Surrogate-model predictions

[surrogate HSE06] CuAu-type InGaAs2, Fe on the Ga sublattice as a nearest neighbour of substitutional Y on the In site, an ordered alloy: association energy for Fe_Ga(0) + Y_In(0) → Fe_Ga–Y_In(0) = 0.05 eV